Approximate values: calculated results with some random noise added.

Going by approximate hybrid DFT (HSE06), the (0/+1) defect level above the top of the valence band for Ga on Sn's site in rutile SnO2 (P42/mnm) should be about -0.1 eV.
This section concerns B on N's site in h-BN (P63/mmc), whose (-1/0) defect level above the top of the valence band in approximate PBE0 is about 3.4 eV.
Note that the approximate DFT (r2SCAN) (0/+1) defect level above the top of the valence band for a zinc-for-gallium substitution (Zn_{Ga}) in β-Ga2O3 is about -0.05 eV.
The (-1/+1) defect level above the top of the valence band for a hydrogen interstitial (H_{i}) in baddeleyite (ZrO2), according to approximate PBE0, is about 4.2 eV.
Question: For a vacancy–gallium defect pair (V_{Al}–Ga_{Al}) in w-AlN (remark: Ga_Al–v_Al can rearrange into a lower defect), what is the (-3/-2) defect level above the top of the valence band in approximate DFT (r2SCAN)? Answer: about 2.69 eV.
Approximate PBE0 (-2/-1) defect level above the top of the valence band for Be vacancy in wurtzite BeO (P63mc): about 2.28 eV.
Q: What is the approximate DFT (r2SCAN) (-2/-1) defect level above the top of the valence band for Ca on Hf's site next to a vacancy of O in monoclinic HfO2 (P21/c)? A: 4.3 eV.
Method: approximate DFT (r2SCAN); property: (0/+1) defect level above the top of the valence band; structure: a silicon–magnesium defect pair (Si_{B}–Mg_{B}) in hexagonal BN; value: about 0.49 eV.
Approximate DFT (r2SCAN) predicts the (0/+1) defect level above the top of the valence band for an yttrium-for-hafnium substitution (Y_{Hf}) in ordered Hf0.5Zr0.5O2 (Pc, monoclinic, an ordered alloy) (remark: the host may rearrange around Y_Hf(+1)) to be about -0.21 eV.
According to approximate DFT (r2SCAN), the (-2/-1) defect level above the top of the valence band for a cadmium–carbon defect pair (Cd_{Ga}–C_{N}) in wurtzite GaN equals 1.5 eV.
With exchange and correlation described by approximate DFT (r2SCAN), the (0/+1) defect level above the top of the valence band for a sulfur–beryllium defect pair (S_{N}–Be_{Al}) in wurtzite AlN is -0.2 eV.
The approximate hybrid DFT (HSE06) data give the (-1/0) defect level above the top of the valence band for a nitrogen-for-phosphorus substitution (N_{P}) in zinc-blende GaP (remark: at or just beyond a band edge in HSE06) as 2.15 eV.
System: a hydrogen–titanium defect pair (H_{i}–Ti_{Hf}) in ferroelectric orthorhombic HfO2; functional: approximate hybrid DFT (HSE06); (0/+1) defect level above the top of the valence band: about 4.37 eV.
